A machine-learned model estimated all of the following values to approximate the stated functional; they are not calculations or measurements. Some random noise has been added.

The predicted binding energy (positive if they attract) (between neutral defects) for a lithium interstitial complexed with a silver interstitial (Li(i)–Ag(i)) in diamond cubic Si, using ML-predicted hybrid DFT (HSE06), is 0.7 eV.
Our ML-predicted hybrid DFT (HSE06) estimate of the binding energy E$_b$ (positive if bound) for neutral defects for a chromium interstitial neighboring a substitutional hafnium atom (Cr$_{\mathrm{i}}$–Hf$_{\mathrm{C}}$) in cubic C (carbon) (Fd$\bar{3}$m) is 3.3 eV.
For the Cu_i–Mg_Ge complex in tetragonal germanium(IV) oxide, the association energy for neutral pair from neutral constituents (> 0 is attractive) expected from ML-predicted hybrid DFT (HSE06) is 3.9 eV.
The work of separation after relaxation that ML-predicted r²SCAN+rVV10 assigns to Cu(111) in contact with Ta-terminated Ta2N(0001) across an interface containing H at a dose of 1.4e15 cm^-2 (remark: this method has passed no lab check, and failed one on pairs that react) is 2.31 J/m^2.
